Source of all values: a machine-learned model estimating the named method's output, not calculations or measurements. Some random noise has been added.

If surrogate r2SCAN is used for Cl at an interstitial site at the interface of Ge(110) with an overlayer of Ni2Ge (remark: an idealized interface), the resulting segregation energy (negative when the best interface site is more stable than a site inside the semiconductor) is -3.1 eV.
With the surrogate r2SCAN functional, the segregation energy (final minus initial energy as the dopant leaves the semiconductor interior for the best interface site) for a single Ni interstitial placed at the Lu3Si5 (AlB2 type with ordered vacancies)-on-Si(111) interface (remark: an idealized interface) works out to -1.8 eV.
Going by surrogate r2SCAN, the energy of segregation (dopant at the optimal interface site minus dopant in the semiconductor) for W at an interstitial site at the interface that Ge(111) forms with Pd2Si (remark: an idealized interface) should be -2.73 eV.
The surrogate r2SCAN data give the segregation energy (best interface site versus semiconductor bulk, negative values favour pile-up) for substitutional In placed at the amorphous ScTaO4-on-Si(001) interface (remark: an idealized interface; a learned potential made the glass) as about -0.2 eV.
In surrogate r2SCAN, the interfacial dopant segregation energy associated with Cu at an interstitial site at the Ge(110) face beneath a layer of Sb (remark: an idealized interface) is -1.4 eV.
Checked the surrogate r2SCAN segregation energy (minimum dopant energy over interface sites minus its energy within the semiconductor) for one Au atom in an interstitial position at the buried interface of Mg-covered Si(001) (remark: an idealized interface) and got -2.5 eV.
The short answer is that the surrogate r2SCAN solute segregation energy (energy with the dopant at its preferred interface site less that with it in the semiconductor) for one vanadium atom in an interstitial position at the junction of Bi and Ge(001) (remark: an idealized interface) is -1.0 eV.
Note that the surrogate r2SCAN bulk-to-interface transfer energy (dopant energy at the best interface site minus that in the semiconductor) for substitutional Be on the Si site at the plane of contact between Re (hcp) and Si(111) (remark: an idealized interface) is about -1.9 eV.
Note that the surrogate r2SCAN segregation energy (dopant energy at the best interface site minus that inside the semiconductor) for Se at a site normally held by Si where ZrB12 meets Si(110) (remark: an idealized interface) is -1.2 eV.
According to surrogate r2SCAN, the segregation energy for the B interstitial at the interface that Si(001) forms with amorphous Nb2O5 (remark: an idealized interface; a learned potential made the glass) equals about -4.33 eV.
Modelling the Ir2Si/SiGe(110) heterointerface hosting interstitial B (remark: an idealized interface) with surrogate r2SCAN, one finds that the segregation energy (energy change on moving the dopant from inside the semiconductor to its most stable interface site) is -2.1 eV.
The segregation energy (minimum dopant energy over interface sites minus its energy within the semiconductor) for one Ru atom in an interstitial position at the Si(111) face beneath a layer of ZrC (remark: an idealized interface), according to surrogate r2SCAN, is -2.2 eV.
For the segregation energy per dopant atom for an interstitial Cl atom at the plane of contact between Ru and Si(110) (remark: an idealized interface), the surrogate r2SCAN value is -2.0 eV.
